Estimates, from a fitted model

compound | ML-estimated energy gap [electron volts]
SbP2Br0.05H18C6Cl2.95 | 4.37
KBS2O8 | 7.99
Zn2.91Cu0.09B2O6 | 2.78
RbSc(SO3)2 | 5.47
K4CdI6 | 4.10
Cu0.08Li0.92SbTe2 [Fm-3m] | 0.41
WSe1.54Te0.46 | 1.45
AlAs0.4Sb0.6 [F-43m] | 1.66
Rb2MnH9 | 3.54
CsK2As [Fm-3m] | 1.01
Li2CdP2O7 | 5.69
Fe(IO3)2 [Pbca] | 2.26
Rb4Ag9(PS3)4 | 2.65
LaFeSi1.4Zr0.6O7 | 2.71
Sr7.5Zn0.5Sn4S15 | 2.53
NiPtS2 | 0.53
TlTeI3 | 1.46
Ba0.96Sr1.04LuTaO6 | 4.61
O9Sb2W2 | 2.98
K2NaInSb2 [Cmce] | 0.83
Al2Ge2S5 | 2.33
K3PrBr6 [Fm-3m] | 4.98
Cd2GeAs4S10 | 2.25
CaCo1.79Se2.94S0.06 | 0.62